Rough figures, taken from calculations and perturbed at random

formula  symmetry  case  method  remark  result
GaP  -  interstitial Al (Al(i)) diffusion, +1 charge state  approximate r2SCAN  -  three-dimensional migration energy 1.34 eV
TaN  P-6m2  H migration by the interstitial mechanism, WC-type  approximate r2SCAN  -  migration barrier height along [0 0 1] 1.58 eV
monoclinic ZrO2  -  diffusion of Zr-site Si via Zr vacancies, -4 charge state  approximate r2SCAN  -  migration barrier within the (0 1 -1) plane 4.48 eV
Si2N2O  Cmc21  H migration by the interstitial mechanism, orthorhombic, charge -1  approximate r2SCAN  -  migration barrier height along [0 1 0] 0.46 eV
Mo  -  diffusion of Mo-site Si via Mo vacancies  approximate r2SCAN  -  three-dimensional migration energy 0.87 eV
hexagonal BN  -  interstitial C (C(i)) diffusion, neutral, unpaired electrons: 2  approximate HSE06  -  migration barrier within the (0 0 1) plane 0.41 eV
Si  Fd-3m  Ga migration by the interstitial mechanism, diamond-cubic, charge +1  approximate r2SCAN  -  three-dimensional migration energy 0.93 eV
Ag  -  diffusion of Ag-site Mo via Ag vacancies  approximate r2SCAN  -  three-dimensional migration energy 0.61 eV
bixbyite In2O3  -  interstitial Ca (Ca(i)) diffusion, +2 charge state  approximate r2SCAN  -  three-dimensional migration energy 1.32 eV
bulk 2H-MoS2  -  interstitial Cl (Cl(i)) diffusion, +1 charge state  approximate r2SCAN  -  migration barrier within the (0 0 1) plane 0.36 eV
anatase TiO2  -  diffusion of O-site Cl via O vacancies, +3 charge state  approximate HSE06  The r2SCAN search in 96 sites also met a path whose top is at only about 1.5 eV  three-dimensional migration energy 2.04 eV
tetragonal SrTiO3  -  interstitial Sb (Sb(i)) diffusion, +3 charge state  approximate r2SCAN  At the highest saddle the closed shell isn't the lowest electronic state  three-dimensional migration energy 2.12 eV
HfO2  P21/c  S migration by the interstitial mechanism, monoclinic, charge -2  approximate HSE06  r2SCAN's barrier changed by +0.62 eV from the smaller supercell to the larger, so it may not be converged in the cell's size; The r2SCAN search in 240 sites also met a path whose top is at only about 1.2 eV  migration barrier within the (1 0 0) plane 1.31 eV
GeO2  P42/mnm  S migration by the vacancy mechanism, rutile, on O's site, paired with a vacancy of O, charge 0  approximate HSE06  -  three-dimensional migration energy 3.21 eV
θ-Al2O3  -  interstitial Ge (Ge(i)) diffusion, neutral  approximate HSE06  -  migration barrier height along [0 1 0] 0.32 eV
3C-SiC  -  diffusion of Si-site N via Si vacancies, -1 charge state, unpaired electrons: 2  approximate HSE06  -  three-dimensional migration energy 5.88 eV